a HfTa/a-HfSiO₄ stack was studied in ML-r2SCAN meta-GGA (remark: a learned potential made the glass), where its unrelaxed work of separation equals 2.8 J m-2. a NbV/a-HfO₂ stack, interfacial oxygen 4.5 nm⁻² was studied in ML-r2SCAN meta-GGA (remark: a learned potential made the glass), where its unrelaxed work of separation equals 3.2 J m-2. Within ML-r2SCAN meta-GGA, a crystalline YInN₂/a-ZrO₂ stack, interfacial oxygen 7 nm⁻² (remark: a learned potential made the glass) is found to have an unrelaxed work of separation of 3.3 J m-2. a crystalline Os/a-ZrO₂ stack was studied in ML-r2SCAN meta-GGA (remark: a learned potential made the glass), where its unrelaxed work of separation equals 1.7 J m-2. Within ML-r2SCAN meta-GGA, a largely disordered Zr₃Pt/a-HfO₂ stack, interfacial oxygen 7 nm⁻² (remark: a learned potential made the glass) is found to have an unrelaxed work of separation of 3.7 J m-2. Within ML-r2SCAN meta-GGA, a largely disordered LaPt/a-HfO₂ stack (remark: a learned potential made the glass) is found to have an unrelaxed work of separation of 3.2 J m-2. Within ML-r2SCAN meta-GGA, Al3Zr on amorphous SiO2 (remark: a learned potential made the glass) is found to have an unrelaxed work of separation of 0.8 J m-2. a largely disordered Re₃Y/a-HfO₂ stack was studied in ML-r2SCAN meta-GGA (remark: a learned potential made the glass), where its unrelaxed work of separation equals 4.0 J m-2. a crystalline Ga₃TiN₄/a-HfSiO₄ stack, interfacial oxygen 2 nm⁻² was studied in ML-r2SCAN meta-GGA (remark: a learned potential made the glass), where its unrelaxed work of separation equals 2.2 J m-2. a NbRu/a-HfO₂ stack, interfacial oxygen 4.5 nm⁻² was studied in ML-r2SCAN meta-GGA (remark: a learned potential made the glass), where its unrelaxed work of separation equals 3.2 J m-2. Within ML-r2SCAN meta-GGA, a Ca₃Au/a-ZrO₂ stack (remark: a learned potential made the glass) is found to have an unrelaxed work of separation of 3.1 J m-2. a Hf₃W/a-ZrO₂ stack was studied in ML-r2SCAN meta-GGA (remark: a learned potential made the glass), where its unrelaxed work of separation equals 4.3 J m-2.